# Values estimated by a neural network (not first-principles results)

1. Zr₉Al₉Ni₃Ge₄Ru₆Rh₆ (space group P6̄2m): ML-DFT-r2SCAN reflectivity at the bottom of the spectral dip 49 %
2. Pr₃SbTe₂ (space group Immm): ML-DFT-r2SCAN reflectivity at the bottom of the spectral dip 18 %